- a-Se-As (40 at.% As, balance Se): an ML model of a learned potential mass density (ρ) 4.23 g/cm^3
- amorphous Si86Mg7Ta7 oxynitride with 11% N: an ML model of a learned potential mass density (ρ) 2.75 g/cm^3
- amorphous aluminum silicon oxynitride (Al0.54Si0.46O1.014N0.477): an ML model of a learned potential mass density (ρ) 2.81 g/cm^3
- amorphous aluminum silicon oxynitride (Al0.68Si0.32O0.865N0.53): an ML model of a learned potential mass density (ρ) 2.90 g/cm^3